Learned estimates of DFT results for real and hypothetical materials (not first-principles results)

At the ML-r²SCAN+U level, WFeInO6 (P-31c, no. 163) shows a minimum lattice thermal conductivity of 1.42 W/(m·K).

According to ML-r²SCAN+rVV10, Cr2GeS5 (P-4) has a magnetization of 0.003 T.

According to ML-r²SCAN+rVV10, La5PTe5 (C2/m, no. 12) has a L* of 57.3.

According to ML-DFT-r2SCAN, In4PtNi (P4/mmm, no. 123) has a product of electrical resistivity ρ and carrier mean free path λ of 9.9 ×10⁻¹⁶ Ω m².

According to ML-DFT-r2SCAN, Cu2Pd4Y3 (C2/m, no. 12) has an absorptive part of the interband relative permittivity at 1.5 eV of 17.2.

At the ML-r²SCAN+rVV10 level, Ag4SnPtSe4S2 (P4/nmm) shows a bulk modulus −V(∂P/∂V) of 56 GPa.

According to ML-DFT-r2SCAN, Co5Zn (P6/mmm, no. 191) has a solar absorptivity of the opaque material of 29.8 %.

According to ML-r²SCAN shifted to the HSE06 gap+SOC, Ga3N2O2F11 (P-1, no. 2) has an estimated absorption threshold measured from the band-gap energy of 0.060 eV.